Predictions of a model fitted to DFT for possibly hypothetical materials

When Rb4CdSeS2 in P21/c is calculated with ML-HSE06, the estimated bandgap is 2.66 eV. We ran ML-HSE06 on Ca<sub>2</sub>Mg<sub>2</sub>As<sub>2</sub>Se in P2<sub>1</sub> and found that its estimated bandgap is 2.20 eV. When Fr<sub>4</sub>Mg<sub>3</sub>GeI<sub>12</sub> in R-3m is calculated with ML-HSE06, the estimated bandgap is 3.18 eV. We ran ML-HSE06 on Ag<sub>4</sub>SrGe<sub>3</sub>P<sub>4</sub>H<sub>12</sub>I<sub>12</sub> in P1 and found that its estimated bandgap is 2.39 eV. When TaAl<sub>7</sub>PdC<sub>2</sub>O<sub>9</sub> in Cm is calculated with ML-G0W0 with spin-orbit coupling, the estimated bandgap is 2.18 eV. We ran ML-HSE06 on Ca<sub>2</sub>HfZrN<sub>4</sub> in P2/m and found that its estimated bandgap is 1.26 eV. When Rb<sub>2</sub>Li<sub>2</sub>SiO<sub>4</sub> in P-1 is calculated with ML-HSE06, the estimated bandgap is 5.70 eV. We ran ML-HSE06 on CsMgScTe<sub>3</sub> in Cmc2<sub>1</sub> and found that its estimated bandgap is 2.01 eV.